# Output of a DFT surrogate

Within ML-PBEsol, HfSiTa₂(100) [F4̄3m] is found to have a work function φ of 3.79 eV.
The (101) surface of Zr2Al3Ga [Fmmm] was studied in ML-r²SCAN, where its work function φ equals 4.23 eV.
Within ML-r²SCAN, Ni₂Li(210) [Fd3̄m] is found to have a work function φ of 3.95 eV.
Within ML-r²SCAN, ZrSc₂Si(011) [Immm] is found to have a work function φ of 3.32 eV.